Rough figures, taken from calculations and perturbed at random.

With approximate hybrid DFT (HSE06), the valence band offset of In0.5Al0.5P with respect to In0.5Ga0.5P for the In0.5Al0.5P-on-In0.5Ga0.5P(001) heterointerface is -0.42 eV.
Next is Ti-site Mg in rutile TiO2 (P4_2/mnm, tetragonal) (remark: sensitive to the host's soft mode), where approximate hybrid DFT (HSE06) puts the metastable trap depth Ec − Et (2−/−) at 3.80 eV.
For diffusion of the As_Si-V_Si complex in 3C-SiC (q=0, unpaired electrons: 1), approximate hybrid DFT (HSE06) gives the 3D migration energy barrier Em as 4.92 eV.
In the case of N on S's site next to Se on S's site in 2H-MoS2 (P63/mmc) (remark: N_S–Se_S(-1) has its parts in two layers), the minimum energy found with respect to the nearest pair for charge -1 and defect–defect distance 4.77 Å from approximate DFT (r2SCAN) is about 0.4 eV.
In this work, the E_seg per defect for a (10-11) grain boundary in Ru with its tight atom taken out, in a 2-fold cell at the approximate r²SCAN (Ansatz, relaxing) level is about -0.57 eV.
In the approximate r²SCAN+rVV10 with HSE06 band edges description of the Nb (100)/BaTiF6 (10-10) interface (remark: this method failed a lab check: a barrier's change between two metals on one substrate), the p-SBH is about 6.35 eV.
Checked the approximate DFT (r2SCAN) upper bound on the 3D migration barrier for H hopping between interstitial positions in wurtzite BeO (q=+1) and got about 0.97 eV.
At the approximate r²SCAN with HSE06 band edges level, the n-SBH for the CuGa2/GaSb (110) metal-semiconductor junction (remark: this method failed its lab check) is about 0.39 eV.
For the In-for-Al or In-for-Ga substitution at the heterointerface of AlN on (0001)-oriented GaN (2.85×10¹⁴ per cm²), the approximate hybrid DFT (HSE06) relative energy (Al site in the 2nd atomic layer of AlN vs. main interface site) is 0.0 eV.
In the case of the Fe-for-Al or Fe-for-In substitution at the heterointerface of In0.5Al0.5As on (001)-oriented InP (1.43×10¹⁴ per cm²), the shift in band alignment of In0.5Al0.5As with respect to InP from approximate DFT (r2SCAN) is about 0.0 eV.
Result for diffusion of the As_Si-V_Si complex in 4H-SiC (q=-2, unpaired electrons: 1), approximate DFT (r2SCAN) level, upper bound on the 3D migration barrier: about 4.11 eV.
Note on the AlGaAs2 (001) [zincblende (100)]/AgLaOS (001) interface: conduction band offset of AlGaAs2 with respect to AgLaOS with approximate r²SCAN+rVV10 with HSE06 band edges is -0.6 eV.
Approximate hybrid DFT (HSE06) 3D migration energy barrier Em for As hopping between interstitial positions in diamond-cubic C (q=+1, unpaired electrons: 2) (remark: If the spin changes on the way, to 0 unpaired electrons, the barrier in r2SCAN could be as low as 7.98 eV; If the spin changes on the way, to 0 unpaired electrons, the barrier in HSE06 could be as low as 7.86 eV): about 8.1 eV.
